Estimated by a model fitted to DFT

estimated r2SCAN+rVV10 gives β′-TaRu(110)/TaN(10-10) [P-62m] a work of separation per unit area of 4.71 J m-2. estimated r2SCAN+rVV10 gives C15 PrMg₂(100)/hexagonal Hf(10-10) a work of separation per unit area of 2.54 J m-2. estimated r2SCAN+rVV10 predicts that fcc Pb(100)/hexagonal NbAu₂(10-10) has a work of separation per unit area of 2.37 J m-2. estimated r2SCAN+rVV10 predicts that orthorhombic Cu₂GeTe₃(010)/TiO₂(101) [I4₁/amd] (remark: this method failed a lab check: work of separation) has a work of separation per unit area of 0.29 J m-2. estimated r2SCAN+rVV10 predicts that R-3m HgIn(01-12) on C2 Ni5Ge3(100) has a work of separation per unit area of 2.3 J m-2. estimated r2SCAN+rVV10 gives cubic FeNi₃(110)/rhombohedral HgIn(01-12) a work of separation per unit area of 2.84 J m-2. estimated r2SCAN+rVV10 predicts that oP₁₀-CrB₄(001)/hexagonal ZnO(10-10) (remark: this method failed a lab check: work of separation) has a work of separation per unit area of 2.16 J m-2. estimated r2SCAN+rVV10 gives SiO₂(100) [P4₁2₁2]/orthorhombic antiperovskite Ca₃AsN(100) a work of separation per unit area of 3.83 J m-2. estimated r2SCAN+rVV10 gives monoclinic Pt₃Si(10-1)/CsCl-type SmRh(110) a work of separation per unit area of 3.22 J m-2. estimated r2SCAN+rVV10 gives hexagonal MgB₂(10-10)/cubic BeS(111)B (remark: this method failed a lab check: work of separation) a work of separation per unit area of 2.39 J m-2. estimated r2SCAN+rVV10 gives hexagonal Ru(10-11)/monoclinic Sr₂Ru₃O₁₀(100) a work of separation per unit area of 2.36 J m-2. estimated r2SCAN+rVV10 gives hexagonal VB₂(10-11)/orthorhombic Ru₂Si(100) a work of separation per unit area of 4.22 J m-2. estimated r2SCAN+rVV10 predicts that α-Al(111)/rhombohedral ZnTiO₃(0001) (remark: this method failed a lab check: work of separation) has a work of separation per unit area of 1.18 J m-2. estimated r2SCAN+rVV10 predicts that Pmmn RuB2(110) on Fm-3m MgS(100) (remark: this method failed a lab check: work of separation) has a work of separation per unit area of 0.85 J m-2. estimated r2SCAN+rVV10 gives Cu3Au-type PaIr₃(111)/orthorhombic BaAg₂(011) a work of separation per unit area of 2.13 J m-2. estimated r2SCAN+rVV10 predicts that P-6m2 MoC(10-10) on Cmcm BaPd(010) has a work of separation per unit area of 1.78 J m-2. estimated r2SCAN+rVV10 gives 413 MAX phase AlTi₄N₃(0001)/cubic Nb₃Pt(111) a work of separation per unit area of 4.36 J m-2. estimated r2SCAN+rVV10 gives tetragonal CuGaSe₂(110)/β-YSF(10-10) a work of separation per unit area of 0.64 J m-2. estimated r2SCAN+rVV10 gives cubic RhSi(100)/C49 ZrSi₂(010) a work of separation per unit area of 3.15 J m-2. estimated r2SCAN+rVV10 predicts that hexagonal Hf(0001)/cubic Si(111) (remark: this method failed a lab check: work of separation) has a work of separation per unit area of 3.55 J m-2. estimated r2SCAN+rVV10 predicts that cubic Fe₄N(111)/hexagonal Zr(0001) has a work of separation per unit area of 4.48 J m-2. estimated r2SCAN+rVV10 gives Fm-3m HoS(100) on Fm-3m BaF2(111) (remark: this method failed a lab check: work of separation) a work of separation per unit area of 0.84 J m-2. estimated r2SCAN+rVV10 gives Pm-3m NiAl(110) on P-43m Cu3TaTe4(100) (remark: this method failed a lab check: work of separation) a work of separation per unit area of 0.93 J m-2. estimated r2SCAN+rVV10 gives tetragonal TiAlN₂(001) [rock salt (100)]/rhombohedral RbSmS₂(0001) (remark: this method failed a lab check: work of separation) a work of separation per unit area of 0.25 J m-2. estimated r2SCAN+rVV10 gives cubic VH₂(110)/hexagonal Si₃N₄(11-20) (remark: this method failed a lab check: work of separation) a work of separation per unit area of 2.62 J m-2. estimated r2SCAN+rVV10 predicts that cubic Laves phase HfMo₂(100)/CsCl-type NdZn(110) has a work of separation per unit area of 3.18 J m-2. estimated r2SCAN+rVV10 gives antiperovskite Ti₃InN(110)/tetragonal ZrH₂(101) a work of separation per unit area of 3 J m-2. estimated r2SCAN+rVV10 predicts that hexagonal LaCu₂(0001)/orthorhombic FeAl₆(001) has a work of separation per unit area of 3.13 J m-2. estimated r2SCAN+rVV10 gives L12 Ni₃Si(111)/monoclinic TiS₃(001) (remark: this method failed a lab check: work of separation) a work of separation per unit area of 1.21 J m-2. estimated r2SCAN+rVV10 gives P63/mmc V2GaC(10-10) on Fm-3m GdSb(100) a work of separation per unit area of 1.66 J m-2. estimated r2SCAN+rVV10 predicts that P6/mmm ThNi2(10-11) on R-3 CaPtF6(01-12) (remark: this method failed a lab check: work of separation) has a work of separation per unit area of 4.4 J m-2. estimated r2SCAN+rVV10 gives rhombohedral LiNbO₃(11-20)/trigonal CaMg₂Bi₂(10-11) a work of separation per unit area of 0.99 J m-2.